Estimates for ideal, clean interfaces

compound  method  remark  work of separation [J/m²]
R3m MoS2(0001) on I4/mmm Ba4As2O(001)  surrogate r2SCAN+rVV10  -  0.54
Cu₆Sn₅(001)/Pt(110)  surrogate r2SCAN+rVV10  -  3.69
Bi₂MgO₆(110)/cubic C(110)  surrogate r2SCAN+rVV10  -  2.75
TiAl(101)/lithiophosphate-structured Li₃PO₄(010) interface  surrogate r2SCAN+rVV10  this method failed a lab check: a work of adhesion's change between two substrates  0.87
TaC(100)/Cu₃PSe₄(010)  surrogate r2SCAN+rVV10  this method failed a lab check: work of separation  1.02
R-3m RbDyS2(10-14) on Pbcm PbO(100)  surrogate r2SCAN+rVV10  -  0.41
AuSn₄(010)/LaPt₂(111)  surrogate r2SCAN+rVV10  -  2.17
ScSb(100)/BaO(100)  surrogate r2SCAN+rVV10  this method failed a lab check: work of separation  0.55
Pt₂Si(100)/Hf(101̄1)  surrogate r2SCAN+rVV10  -  4.59
P63/mmc Pt2B(0001) on Pnma Li3PO4(100)  surrogate r2SCAN+rVV10  this method failed a lab check: work of separation  0.82
Pd₇Se₄(010)/Rb₂TeCl₆(110)  surrogate r2SCAN+rVV10  this method failed a lab check: work of separation  0.42
V(110)/TaN(101̄0) (tungsten carbide type) interface  surrogate r2SCAN+rVV10  this method has passed no lab check, and failed one on pairs that react  4.52
Y₄C₅(010)/Ag(100)  surrogate r2SCAN+rVV10  -  1.89
VTc(111)/Cu₂SnTe₃(121)  surrogate r2SCAN+rVV10  -  3.4
β-Co(100)/Mg₂Ge(110)  surrogate r2SCAN+rVV10  this method failed a lab check: work of separation  2.72
Hf₂S(101̄0)/β-Co(111)  surrogate r2SCAN+rVV10  -  2.92
PtGe₂(110)/Cs₂HgO₂(101)  surrogate r2SCAN+rVV10  this method failed a lab check: work of separation  0.34
Fm-3m LiF(100) on P42/mnm MgH2(110)  surrogate r2SCAN+rVV10  -  0.55
Pd(110)/CaMg₂N₂(0001)  surrogate r2SCAN+rVV10  this method failed a lab check: work of separation  2.05
Mg(101̄0)/Fe₄N(100)  surrogate r2SCAN+rVV10  -  2.35
R-3m MgAl2Se4(0001) on Pnma Ca2GeO4(100)  surrogate r2SCAN+rVV10  -  0.31
ZrB₂(0001)/GaSb(111)A  surrogate r2SCAN+rVV10  this method failed a lab check: work of separation  2.72
Cmcm VB(111) on P63mc KSnAs(10-10)  surrogate r2SCAN+rVV10  this method failed a lab check: work of separation  1.38
Zr₃Al₃C₅(0001)/NaCl(100)  surrogate r2SCAN+rVV10  this method failed a lab check: work of separation  0.42
K(100)/Ho(0001)  surrogate r2SCAN+rVV10  -  0.72
Ac(111)/Cu₆Sn₅(100)  surrogate r2SCAN+rVV10  -  2.1
P63/mmc Zr(0001) on P-31c Ti6O(0001)  surrogate r2SCAN+rVV10  -  3.91
Pt₂Si(100)/TaN(101̄1) [P6̄m2]  surrogate r2SCAN+rVV10  -  4.07
P4/mmm MnPt(101) on Pm-3m LaSn3(100)  surrogate r2SCAN+rVV10  -  2.4
F-43m GaAs(100) on I41/a BaMoO4(001)  surrogate r2SCAN+rVV10  -  0.76
MgH₂(110)/tetragonal GeO₂(110)  surrogate r2SCAN+rVV10  -  2.2
Pnma Cr3C2(101) on Fm-3m CsF(100)  surrogate r2SCAN+rVV10  this method failed a lab check: work of separation  0.66